{"compound": "Ag2CoLa8", "space_group": "C2/m", "system": "neutral La vacancy defect (Vac_La), La-rich", "method": "ML-r²SCAN", "E_form [eV]": 1.22}
{"compound": "a-SiO2-Ta2O5-Y2O3 (molar ratio 83:14:2.9)", "method": "ML-HSE06", "remark": "a learned potential made the glass", "estimated band gap including tail states [eV]": 5.25}
{"compound": "Mo2Tc3Cs6F24", "space_group": "P1", "method": "ML-r2SCAN+U+rVV10", "formation energy per atom [eV/atom]": -2.83}
{"compound": "Zr3Lu12KO23", "space_group": "I4122", "method": "ML-r2SCAN+U, with HSE06's ε∞", "static dielectric constant ε0": 15.2}
{"compound": "β-Al0.75In0.25GaO3/β-Al1.25Ga0.75O3 on β-Al0.5In0.5GaO3(010)", "method": "an ML model of a dielectric-dependent hybrid+SOC", "remark": "this method failed a lab check", "CBO (second layer relative to the first layer) [eV]": 0.67}
{"compound": "In5Mg4Y", "space_group": "P4/mmm", "method": "ML-r²SCAN", "formation energy per atom [eV/atom]": -0.26}
{"compound": "TeOF2", "space_group": "P21", "method": "ML-r2SCAN and HSE06", "static dielectric constant ε0": 11.2}
{"compound": "CsAu(110)/Cu2O(111) junction", "method": "ML-r2SCAN+rVV10 with HSE06 band edges", "VBO (film relative to the substrate) [eV]": 0.22}
{"compound": "La4Bi3AsPd9(100)", "space_group": "P-4m2", "method": "ML-PBEsol", "γ_surf [J/m²]": 0.96}
{"compound": "Li4HgMnS4", "space_group": "C2/m", "method": "ML-HSEsol", "remark": "without LO-TO splitting", "ω_max(Γ) [cm⁻¹]": 421}
{"compound": "In3Ge4Te8", "space_group": "C2/m", "method": "ML-r2SCAN+rVV10", "plasma energy [eV]": 2.91}
{"compound": "Zr2NbPd9", "space_group": "P4/mmm", "system": "Nb and Pd on each other's sites, charge: 0", "method": "ML-r²SCAN", "defect formation energy E_form of a closely spaced antisite pair [eV]": 1.36}